{"formula": "La6Mg12CoGe3Ru2", "sg": "Pc", "xc": "ML-r²SCAN", "interband ε2 (1 eV)": 34.3}
{"formula": "LiIr2As", "sg": "Fm-3m", "xc": "ML-r²SCAN", "interband ε2 (1 eV)": 26.8}
{"formula": "CrPd2Au6", "sg": "C2/m", "xc": "ML-r²SCAN", "interband ε2 (1 eV)": 38.2}
{"formula": "Sr2Pd3Bi4", "sg": "I4/mmm", "xc": "ML-r2SCAN+rVV10", "interband ε2 (1 eV)": 32.6}
{"formula": "Co2NiSi2", "sg": "Pmma", "xc": "ML-r²SCAN", "interband ε2 (1 eV)": 28.1}
{"formula": "Mg2Sc5In3Ir6Au", "sg": "P4/mmm", "xc": "ML-r²SCAN", "interband ε2 (1 eV)": 44.0}
{"formula": "Hf5Zn6PRu6N2", "sg": "P4/mmm", "xc": "ML-r²SCAN", "interband ε2 (1 eV)": 24.2}
{"formula": "Sc5O7", "sg": "C2/m", "xc": "ML-r²SCAN", "interband ε2 (1 eV)": 4.58}